Estimated by a model fitted to DFT

{"compound": "β-Ga2O3", "space_group": "C2/m", "system": "one Si atom in place of a host Ga atom in the first coordination shell of W at a site normally held by Ga", "method": "ML-predicted HSE06", "association energy for Si_Ga(+1) + W_Ga(0) → Si_Ga–W_Ga(+1) [eV]": -0.04}
{"compound": "alpha-quartz silica", "space_group": "No. 154", "system": "defect pair of a copper interstitial defect and a vanadium interstitial defect", "method": "surrogate HSE", "binding energy (energy cost of separating the pair) for Fermi energy at mid-gap [eV]": -0.42}
{"compound": "h-BN", "system": "C-on-B substitution and one Ge atom in place of a host B atom on neighbouring sites", "method": "ML-estimated HSE06", "binding energy of the pair in charge state -2 [eV]": 0.45}
{"compound": "wurtzite GaN", "system": "one Cl atom in an interstitial position and a single F atom replacing N on neighbouring sites", "method": "ML-predicted HSE06", "reaction energy gain for F_N(+2) + Cl_i(-1) → F_N–Cl_i(+1) [eV]": 2.69}